{"formula": "Mg3SSe2", "sg": "Cc", "xc": "ML-r2SCAN+rVV10", "elastic modulus c66 [GPa]": 20.0}